Estimates, from a fitted model

Columns: ML-estimated volume per atom V₀ [Å³]; ML-estimated enthalpy of formation from the elements [eV atom⁻¹]
Th2Ho2O7: 14.4 -4.10
W8MgTh3K2O32 (C2/c): 13.6 -2.67
CeFeO12U3 (P-1): 13.8 -3.12
Am2Se3: 25 -1.98
PuPt1.6Gd0.4: 21 -1.08
Dy0.15U1.85Ni21B6: 10.5 -0.29
AgNpH2SO7: 12.3 -1.72
AgUClO3 (P21/m): 17.3 -2.30
UGe: 23 -0.50
UNiO4: 12.1 -2.61
InLi2Th: 22 -0.29
ThClO: 20 -3.26
U2AlBa3C9: 17.3 -0.21
NpBa3O8 (Pca21): 16.7 -2.61
Cs1.3K0.7PoI6 (Fm-3m): 45 -0.90
Ba6KU2: 52 0.08